Predictions of a model fitted to DFT for known or invented materials (not first-principles results).

Within ML-r2SCAN meta-GGA, amorphous Co76Y11Zr13 (remark: a learned potential made the glass; the modulus is about 15% above a fully relaxed glass's) is found to have a Young's modulus of 109 GPa. Within ML-r²SCAN+rVV10 with HSE06 band edges, a film of Fe(110) on baddeleyite-type ZrO₂(111) is found to have an electron barrier of 1.3 eV. Within ML-r2SCAN meta-GGA, monoclinic InNaGeS₄ in C2/m (at 300 K) is found to have an isotopically pure lattice thermal conductivity of 1.0 W/(m K). Within ML-r2SCAN meta-GGA, melt-quenched amorphous Si₀.₉₄B₀.₀₆O₁.₀₄₇N₀.₆₁₅ (remark: a learned potential made the glass) is found to have a static dielectric constant of 5.3. Within ML-r²SCAN+rVV10 with HSE06 band edges, O incorporated on the Se sublattice in monoclinic In₃AsSe₃ in Cm (remark: further charges may be stable) is found to have a transition level above valence band (+1/0) of 0.0 eV. cubic BiHgSrK in F-43m was studied in ML-r²SCAN+rVV10, where its formation energy equals -0.7 eV per atom. Within ML-r2SCAN meta-GGA, a monoclinic O₂SiP₆(101) slab in P2₁/c is found to have a surface energy of 0.2 J/m². Within ML-r2SCAN meta-GGA, cubic Al₂₀V₂Sc in Fd-3m is found to have a plasma frequency of 2.6 eV. the amorphous SiO₂/HfO₂ interface with 3.6×10¹⁴ cations per cm² (50% Ga, 50% Ca) added as an oxide layer was studied in ML-r2SCAN meta-GGA (remark: a learned potential made the glass; this method failed a lab check; the HfO2 is largely crystalline), where its threshold shift equals -0.45 V. a rhombohedral SnCrSe₂(10-11) slab in R-3m was studied in ML-r2SCAN meta-GGA, where its work function equals 4.7 eV. Within an ML model of an optimally tuned hybrid with spin-orbit coupling, triclinic Ag₂₃PbCdO₃₂P₇ in P1 is found to have a predicted band gap of 1.9 eV. Within ML-r²SCAN+rVV10, bilayer In2Te5 (remark: this method failed a lab check) is found to have a work of separation of 0.28 J/m².